Machine-learning estimates, not calculations

SrSiO3(11-1) with a tetragonal ZrO2(001) overlayer | ML-predicted r²SCAN+rVV10 | work of separation 1 J m⁻²
Ta(110) with a LaRu2(110) overlayer | ML-predicted r²SCAN+rVV10 | work of separation 4.53 J m⁻²
ZnSnO3(11-20) with an AgScO2(01-12) overlayer | ML-predicted r²SCAN+rVV10 | work of separation 1.2 J m⁻²
Ga2AsP(100) [zincblende (110)] with a ScAl3(110) overlayer | ML-predicted r²SCAN+rVV10 (remark: this method failed a lab check: work of separation) | work of separation 2.01 J m⁻²